Learned estimates of DFT results for possibly hypothetical materials (not first-principles results)

Calculations on a nickel substitutional on gallium (Ni_{Ga}) in AgGaS2 (silver gallium sulfide) [Pna2_1, #33] with ML-r2SCAN with HSE06 band edges (remark: further charges may be stable) yield a transition level above valence band (+1/0) of 0.25 eV.

Calculations on Sr2Si (strontium silicide) [Pnma, #62] with ML-DFT-r2SCAN yield an electronic permittivity of 12.0.

With ML-r2SCAN+U, we obtain for CaCr2O2(PO4)2 [Cm, #8] an energy of formation of -2.49 eV per atom.

Calculations on 1L-SnS2 contacted by In(001) with ML-r2SCAN+rVV10 yield a unrelaxed work of separation of 0.86 J/m².